SiSe2 (110) grown on TiSe2 (0001) | ML-r2SCAN+rVV10 (remark: this method failed a lab check) | separation work 0.17 J/m^2